Surrogate-model predictions

| Crystal | Method | Remark | Ideal work of separation [J/m²] |
|---|---|---|---|
| YNiSb(110) (F-43m)/Ba₂PbO₄(110) (I4/mmm) junction | ML-r2SCAN+rVV10 | - | 2.34 |
| Nb(111) (Im-3m)/K₂O(111) (Fm-3m) junction | ML-r2SCAN+rVV10 | this method failed a lab check: work of separation | 2.09 |
| In(101) on N-ended Ta2N(11−21) (ε-Fe2N structure) | ML-r2SCAN+rVV10 | this method has passed no lab check, and failed one on pairs that react | 1.14 |
| Pm-3n Cr3Si(100) on Pm-3m BaNbO3(100) | ML-r2SCAN+rVV10 | - | 2.57 |
| K(110)/B-ended MoB₂(0001) (rhombohedral MoB₂ type) | ML-r2SCAN+rVV10 | this method has passed no lab check, and failed one on pairs that react | 1.67 |
| R-3m Sr3V2O8(01-15) on P4/nmm SnO(001) | ML-r2SCAN+rVV10 | - | 0.4 |
| TbMg(100) (Pm-3m)/Ta₃S₂(010) (Aem2) junction | ML-r2SCAN+rVV10 | - | 2.15 |
| MoP(0001) (P-6m2)/TaB(111) (Cmcm) junction | ML-r2SCAN+rVV10 | - | 5.65 |
| Ba₂Nb₅O₉(001) (P4/mmm)/Ti₂C(110) (Fd-3m) junction | ML-r2SCAN+rVV10 | - | 2.37 |
| TiGe₂(111) (Fddd)/CdS(11-20) (P6₃mc) junction | ML-r2SCAN+rVV10 | this method failed a lab check: work of separation | 0.5 |
| Mo(111) (Im-3m)/ScSi(001) (Cmcm) junction | ML-r2SCAN+rVV10 | - | 3.68 |
| Pm-3m Pd3Sn(110) on P63/mmc TlInS2(10-12) | ML-r2SCAN+rVV10 | this method failed a lab check: work of separation | 1.75 |
| MoB₂(10-14) (R-3m)/YSi₂(101) (I4₁/amd) junction | ML-r2SCAN+rVV10 | - | 2.7 |
| Dy(10-10) (P6₃/mmc)/PtCoO₂(01-12) (R-3m) junction | ML-r2SCAN+rVV10 | - | 3.95 |
| ZrTe₂(0001) (P-3m1)/KInTe₂(110) (I4/mcm) junction | ML-r2SCAN+rVV10 | this method failed a lab check: work of separation | 0.23 |
| La(001)/BeAl₂O₄(101) (olivine type) | ML-r2SCAN+rVV10 | this method failed a lab check: a work of adhesion's change between two substrates | 1.78 |